Surrogate-model predictions

Task: estimate the ML-r²SCAN+rVV10 result for ScTe(101̄3) covered by NdGa₂(101̄1).
Answer: work of separation 1.86 J/m²

Task: estimate the ML-r²SCAN+rVV10 result for NbO(100) covered by Sr₂Nb₅O₉(001).
Answer: work of separation 4 J/m²